# ML estimates for materials that may not exist

[ML-HSE] Bi2O2(SO4) in Ccce: RI = 2.13
[ML-HSE] Al4Ga2Si3Te3 in I-42d: RI = 3.18
[ML-r2SCAN, of the electrons alone, at long wavelengths] Cs2CdTiO4 in I-4: RI = 1.84
[ML-HSE06, of the electrons alone, at long wavelengths] Sr2Ta2O7 in Cmc2_1: RI = 1.98
[ML-r2SCAN+U and HSE06] SrMo2O2(P2O7)2 in P2_1/c: RI = 1.74
[ML-r2SCAN+U and HSE06] NiSiF6 in R-3: RI = 1.454
[ML-r2SCAN+U, of the electrons alone, at long wavelengths] LiCu3Y2O6 in P6_3/mcm: RI = 2.14
[ML-HSE] Sr2CoN2 in I4/mmm: RI = 2.36
[ML-r2SCAN0, of the electrons alone, at long wavelengths] Na2Hf3O6(O2) in Pmmn: RI = 1.72
[ML-r²SCAN] AgScO2 in R-3m: RI = 2.31
[ML-r2SCAN and r2SCAN+rVV10] Na4PbSi2Se6 in C2: RI = 2.36
[ML-HSE06, on the structure from r2SCAN+U, of the electrons alone, at long wavelengths] Cu2PtO3 in Cccm: RI = 2.51
[ML-HSE] GaV2O6 in Cm: RI = 2.15
[ML-HSE] CaHg2O2 in Cmc2_1: RI = 2.41
[ML-r2SCAN and HSE06] CuRh2S4 in Fd-3m: RI = 3.76
[ML-r²SCAN] TbBi2O4Br in P4/mmm: RI = 2.31